# Approximate values from a learned model for possibly hypothetical materials (not simulated directly)

We ran ML-r2SCAN+rVV10 on the Cu3Au(111)/GeO2(101) (rutile type) interface (remark: this method failed a lab check) and found that its work of separation is 1.30 J/m².
We ran ML-r²SCAN on a (111) slab of Ba2CuWO6 (barium copper tungsten oxide) [No. 2] and found that its surface energy is 0.77 J/m2.